Output of a DFT surrogate for possibly hypothetical materials (not calculations)

When orthorhombic HfZr3Ni2 in Fmm2, no. 42 is calculated with ML-r2SCAN, the R(633 nm) is 64.6 %. When Ba4Se3S in I4/mmm is calculated with ML-r2SCAN+rVV10 shifted to the HSE06 gap, the n(0) is 2.15.